At the ML-r²SCAN level, the interface between CrSi and GaN(000-1) shows an interface energy of 1.88 J/m².
According to ML-r²SCAN, glassy CoSiP (atomic ratio Co:Si:P = 77:11:12) (remark: a learned potential made the glass; the modulus is about 15% above a fully relaxed glass's) has a Young's modulus of 169 GPa.
According to ML-r²SCAN with HSE06 band edges, Pt2Ge on ZnO(000-1) (remark: this method failed a lab check) has an electron barrier of 0.28 eV.
According to ML-r²SCAN, a CdPt electrode on amorphous HfO2, with 2 O/nm² at the interface (remark: a learned potential made the glass; this method failed a lab check) has an effective work function of 5.01 eV.
At the ML model of a dielectric-dependent hybrid+SOC level, the Y0.5Bi0.5Sc0.75Lu0.25O3/Sr0.5Pb0.5ZrO3 interface, strained to KTa0.25Nb0.75O3 (001) (remark: this method failed a lab check) shows an electron barrier from the first layer into the second of -0.16 eV.
According to ML-r²SCAN+rVV10, monoclinic I1 Li3 Te1 (P21/m, no. 11) has a bulk modulus of 18.4 GPa.
At the ML-BEEF-vdW, on RPBE's structures level, an orthorhombic Rh2 Si1(013) slab (Pnma, no. 62) shows an adsorption energy of O by BEEF-vdW of 0.13 eV.
According to ML-HSE06+SOC, the InGaSb (In content 25%)/In0.25Al0.75As0.25Sb0.75 interface, strained to InAs (001) (remark: this method failed a lab check) has an electron barrier from the first layer into the second of 0.51 eV.
According to ML-r²SCAN+rVV10, amorphous Zr50Y40Lu10 oxide (remark: a learned potential made the glass) has a density of 5.74 g/cm³.
According to ML-r²SCAN+rVV10, Ni(111) on IrO2(101) (rutile structure) (remark: this method failed a lab check) has a work of separation of 3.03 J/m².
At the ML-r²SCAN+rVV10 level, the (001) surface of TlMg2Te3 (Cc) shows a surface energy of 0.36 J/m².
At the ML-r²SCAN level, the interface between PtSn and BAs(110) shows an interface energy of 1.33 J/m².